Predictions of a model fitted to DFT for known or invented materials (not first-principles results)

Q: What does ML-r2SCAN with HSE06 band edges give for the Cs_Th defect in Mo4ThCs4O16 (space group C2/c, #15) (remark: further charges may be stable)?
A: The charge-state transition level (+/0) referenced to the VBM is 1.51 eV.

Q: What does ML-r2SCAN with HSE06 band edges give for the V_O defect in Ta2Te3O14 (space group P21/c, #14) (remark: further charges may be stable)?
A: The charge-state transition level (+/0) referenced to the VBM is 2.24 eV.

Q: What does ML-hybrid DFT (HSE06) give for the F_S defect in cadmium sulfide (space group F-43m, #216) (remark: further charges may be stable)?
A: The charge-state transition level (+/0) referenced to the VBM is 2.08 eV.

Q: What does ML-hybrid DFT (HSE06) give for the Ta_Zr defect in TiZr3O8 (space group I-42m, #121) (remark: further charges may be stable)?
A: The charge-state transition level (+/0) referenced to the VBM is 4.17 eV.

Q: What does ML-r2SCAN+rVV10 with HSE06 band edges give for interstitial Zn in CdSe (space group Pm-3n) (remark: further charges may be stable)?
A: The charge-state transition level (+/0) referenced to the VBM is 1.52 eV.

Q: What does ML-r2SCAN with HSE06 band edges give for the Si_Al defect in Al4C2SeS (space group I-4, #82) (remark: further charges may be stable)?
A: The charge-state transition level (+/0) referenced to the VBM is 2.21 eV.

Task: estimate the ML-hybrid DFT (HSE06) result for the K_V defect in potassium metavanadate (space group Pbcn, #60) (remark: further charges may be stable).
Answer: charge-state transition level (+/0) referenced to the VBM 2.02 eV

Q: What does ML-DFT (r2SCAN) give for Al on C's site in SiC (space group P63mc) (remark: further charges may be stable)?
A: The charge-state transition level (+/0) referenced to the VBM is 1.25 eV.

Q: What does ML-r2SCAN with HSE06 band edges give for the La_Ba defect in Ba2MgB2O6 (space group R-3m, #166) (remark: further charges may be stable)?
A: The charge-state transition level (+/0) referenced to the VBM is 5.32 eV.

Task: estimate the ML-r2SCAN+rVV10 with HSE06 band edges result for the Pm_Ca defect in Sn2Ca5As6 (space group Pbam, #55) (remark: further charges may be stable; 4f levels left out).
Answer: charge-state transition level (+/0) referenced to the VBM 0.80 eV

Task: estimate the ML-DD-RSH-CAM result for the V_O defect in barium gallate (space group Pnma, #62) (remark: further charges may be stable).
Answer: charge-state transition level (+/0) referenced to the VBM 4.29 eV

Task: estimate the ML-r2SCAN+rVV10 with HSE06 band edges result for the Al_i defect in Al2MgGeAs4 (space group Pmn21, #31) (remark: further charges may be stable).
Answer: charge-state transition level (+/0) referenced to the VBM 1.72 eV

Q: What does ML-r2SCAN+rVV10 with HSE06 band edges give for the W_Cu defect in copper vanadium telluride (space group P-43m, #215) (remark: further charges may be stable)?
A: The charge-state transition level (+/0) referenced to the VBM is 0.51 eV.

Task: estimate the ML-hybrid DFT (HSE06) result for the Nd_Sr defect in SrBa3O4 (space group Cmmm, #65) (remark: further charges may be stable; 4f levels left out).
Answer: charge-state transition level (+/0) referenced to the VBM 3.42 eV

Task: estimate the ML-r2SCAN with HSE06 band edges result for the Ho_Sr defect in strontium aluminate (space group P21, #4) (remark: further charges may be stable; 4f levels left out).
Answer: charge-state transition level (+/0) referenced to the VBM 5.48 eV

Q: What does ML-r2SCAN+rVV10 with HSE06 band edges give for N on P's site in CuAlBPN4 (space group I-4) (remark: further charges may be stable)?
A: The charge-state transition level (+/0) referenced to the VBM is 1.17 eV.